Crystal & Space group & Theory & ΔE_f [eV/atom] \\
\hline
YPt9In2 & P4/mmm & ML-r²SCAN & -0.65 \\